Estimated by a model fitted to DFT

ML-estimated r²SCAN+rVV10 predicts that Im-3m Mo(111) on Pm-3m YAg(111) has a work of separation of 3.04 J/m2.